Properties predicted by machine learning for materials that may not exist:

ML-DFT (r2SCAN) predicts that RaHfF6 (space group R-3m, rhombohedral) has an effective mass of electrons of 0.64 m_e.
ML-hybrid DFT (HSE06) gives Pd3SnO8 (space group P2_1/c, monoclinic) an ε_∞ of 8.8.
ML-r2SCAN+rVV10 gives ordered Na0.8Li0.2I (space group R-3m, rhombohedral) an effective hole mass of 1.77 m_e.
ML-DFT (r2SCAN) predicts that SmRh4Mg5 (space group P4/m, tetragonal) has an intrinsic resistivity at 300 K of 15.1 μΩ cm.
ML-hybrid DFT (HSE06) gives ZnCr3O10 (space group P1) an ε_∞ of 3.50.
ML-r2SCAN with HSE06's shift gives a-Ga18In14Se68 (at.%) (remark: a learned potential made the glass; this method failed a lab check) an estimated optical band gap (Tauc) of 1.40 eV.
ML-r2SCAN+rVV10 predicts that NaTa3Ag2Se3S10 (space group P-4, tetragonal) has an effective hole mass of 2.14 m_e.
ML-r2SCAN+rVV10 predicts that gallium(II) sulfide (0001) on an yttrium nitride (100) substrate, fit 2 (remark: this method failed a lab check) has a work per unit area to separate the interface into two free surfaces of 0.43 J/m^2.
ML-DD-r2SCANH with spin-orbit coupling gives LiPaUS6 (space group C2/m, monoclinic) an estimated E_g of 1.87 eV.
ML-DFT (r2SCAN) predicts that the (10-11) facet of MgMnO2 (space group R-3m, rhombohedral) (from the bulk band edges) has an ionization energy of 3.69 eV.
ML-hybrid DFT (HSE06) predicts that Pm incorporated on the Hf sublattice in Hf3SiO8 (space group I-42m, tetragonal) (remark: further charges may be stable; 4f levels left out) has a donor level (+/0) above E_v of 0.53 eV.
an ML model of the study of adsorption in HSE06 (starting from r2SCAN's structures) predicts that the (0 0 1) facet of Cu4Mg4CdO9 (space group Cm, monoclinic) has a ΔE_ads(CO) at the HSE06 level of -0.65 eV.